# Neural-network predictions for known or invented materials (not calculations)

Within ML-r²SCAN, melt-quenched amorphous SiAlTiOxNy (Si:Al:Ti = 62:33:5, O:N = 91:9) (remark: a learned potential made the glass) is found to have a ΔE_form of -2.78 eV per atom.
Within ML-r²SCAN, amorphous Si84Ta16 oxynitride with 5% N (remark: a learned potential made the glass) is found to have a ΔE_form of -2.79 eV per atom.
Within ML-r2SCAN+D3, glassy As29Sb26Se45 (at.%) (remark: a learned potential made the glass) is found to have a ΔE_form of -0.06 eV per atom.
amorphous Ta41Si31Al28 oxide was studied in ML-r²SCAN (remark: a learned potential made the glass), where its ΔE_form equals -2.97 eV per atom.
Within ML-r2SCAN+D3, glassy Ge19Si12Se38S31 (at.%) (remark: a learned potential made the glass) is found to have a ΔE_form of -0.31 eV per atom.
glassy Cu38Ga2Se60 (at.%) was studied in ML-r2SCAN+D3 (remark: a learned potential made the glass), where its ΔE_form equals -0.45 eV per atom.
Within ML-r²SCAN, amorphous Si37Ta34Ti29 oxynitride with 25% N (remark: a learned potential made the glass) is found to have a ΔE_form of -2.40 eV per atom.
Within ML-r2SCAN+D3, amorphous Si9Ga6Te85 (remark: a learned potential made the glass) is found to have a ΔE_form of 0.04 eV per atom.
glassy Mg0.59Si0.41O0.811N0.399 was studied in ML-r²SCAN (remark: a learned potential made the glass), where its ΔE_form equals -2.27 eV per atom.
Within ML-r²SCAN, glassy Si0.8Y0.11Mg0.09O1.54N0.21 (remark: a learned potential made the glass) is found to have a ΔE_form of -2.74 eV per atom.
glassy Si10As44Se46 (at.%) was studied in ML-r2SCAN+D3 (remark: a learned potential made the glass), where its ΔE_form equals -0.09 eV per atom.
Within ML-r2SCAN+D3, glassy Ge41Sb10S49 (at.%) (remark: a learned potential made the glass) is found to have a ΔE_form of -0.15 eV per atom.
Within ML-r²SCAN, glassy (Al2O3)0.49(Y2O3)0.35(Ta2O5)0.16 (remark: a learned potential made the glass) is found to have a ΔE_form of -3.34 eV per atom.
glassy Si0.58Mg0.42O1.312N0.179 was studied in ML-r²SCAN (remark: a learned potential made the glass), where its ΔE_form equals -2.67 eV per atom.
amorphous As51Ge14Te31Se4 was studied in ML-r2SCAN+D3 (remark: a learned potential made the glass), where its ΔE_form equals 0.09 eV per atom.
Within ML-r2SCAN+D3, glassy Ga15As17Te68 (at.%) (remark: a learned potential made the glass) is found to have a ΔE_form of -0.03 eV per atom.